Within ML-DD-RSH-CAM, Cl on Se's site in VSiSe3 [R-3] (remark: further charges may be stable) is found to have a transition level above valence band (+1/0) of 1.23 eV.
An Al-on-Mg substitution (Al_Mg) in MgCdGe₂As₄ [I-4, #82] was studied in ML-r2SCAN+rVV10 with HSE06 band edges (remark: further charges may be stable), where its transition level above valence band (+1/0) equals 1.08 eV.